cesium potassium fluoride CsK5F6 [C2/m]
functional: ML-HSE
predicted band gap: 7.99 eV

BaSr2Mg2Hg3S8 [P-1]
functional: ML-r²SCAN
static permittivity: 14.7

Sb3H28C11NO33 [C2/c]
functional: ML-r²SCAN
electronic permittivity by r2SCAN: 2.54

film of Bi2In4S9(001) on TiN(100)
functional: ML-r2SCAN+rVV10
remark: this method failed a lab check
work of separation: 0.94 J/m²

AuIn2/CdS(000-1) stack
functional: ML-r²SCAN
interface energy: 0.42 J/m²

glassy 56.9In2O3–26.6Ga2O3–16.5HfO2 (mol%)
functional: ML-r2SCAN+rVV10
remark: a learned potential made the glass
Young's modulus: 113 GPa

RbSeO3Cl [P21/c], (131) surface, from the bulk band edges
functional: ML-HSE
ionization potential: 8.49 eV

PdSb2/Si(001) stack, with interfacial S
functional: ML-r2SCAN with HSE06 band edges
remark: this method failed a lab check
electron barrier: 0.55 eV

glassy Si0.71Te0.23Ca0.06O0.667N0.849
functional: ML-r2SCAN with HSE06's shift
remark: a learned potential made the glass; this method failed a lab check
predicted Tauc gap: 3.39 eV

film of Co3Si on a-ZrO2
functional: ML-r²SCAN
remark: a learned potential made the glass; this method failed a lab check
effective work function: 4.33 eV

HfGe3O8 [P1], Cl on O's site
functional: ML-r2SCAN with HSE06 band edges
remark: further charges may be stable
transition level above valence band (+1/0): 4.16 eV

Sb(0001)/Sr-terminated SrHfO3(101)
functional: ML-r2SCAN+rVV10 with HSE06 band edges
electron barrier: 3.75 eV

glassy La0.53Al0.29Sr0.18O0.661N0.499
functional: ML-r2SCAN+rVV10
remark: a learned potential made the glass
Young's modulus: 77 GPa

nickel arsenide Ni7As3 [C2/m]
functional: ML-r2SCAN, quasi-harmonic to first order
mean linear thermal expansion at 300 K by r2SCAN: 14.6 10⁻⁶/K

HgCd3Ta4S14 [Pmna], neutral S vacancy, S-rich
functional: ML-HSE
defect formation energy: 0.99 eV

Rh(001)/LaScO3(100)
functional: ML-r2SCAN+rVV10 with HSE06 band edges
electron barrier: 2.67 eV

AsSF [P21/m], tellurium incorporated on the sulfur sublattice (Te_S)
functional: ML-HSE
remark: further charges may be stable
transition level above valence band (0/-1): 2.78 eV

TiTl8P8Pb7O32 [Pc]
functional: ML-r²SCAN
electronic permittivity: 4.00

Bi-Pd-In compound BiPdIn4 [Cmcm]
functional: ML-r²SCAN
energy of formation: -0.20 eV per atom

GeO2 (germanium dioxide) [P42/mnm], nitrogen incorporated on the oxygen sublattice (N_O)
functional: ML-r2SCAN with HSE06 band edges
remark: further charges may be stable
transition level above valence band (+1/0): 0.21 eV

titanium magnesium nitride Ti3MgN [Pm-3m], neutral magnesium-site vacancy (V_Mg), in the magnesium-rich limit
functional: ML-r²SCAN
defect formation energy: 2.55 eV

sodium thallium cadmium oxide NaTlCd2O4 [I4/mmm], neutral oxygen-site vacancy (V_O), in the oxygen-rich limit
functional: ML-r²SCAN
defect formation energy: 1.76 eV

Ge–Ge0.4375Sn0.5625 heterointerface (substrate: In0.25Ga0.75As(001))
functional: ML-HSE06 + spin-orbit coupling
remark: this method failed a lab check
hole barrier from the first layer into the second: -0.28 eV

melt-quenched amorphous SiBaON (22.9 at.% Si, 18 at.% Ba, 49.6 at.% O and 9.5 at.% N)
functional: ML-r2SCAN+rVV10
remark: a learned potential made the glass
Young's modulus: 61 GPa